Values estimated by a neural network for real and hypothetical materials (not first-principles results).

Formula & Symmetry & Functional & Estimated least direct gap slope with log volume [eV] \\
\hline
RbScSe2 & R-3m & ML-r²SCAN+rVV10 & 0.92 \\
Ba3Si6BAs11 & #18 & ML-r²SCAN+rVV10 & 1.98 \\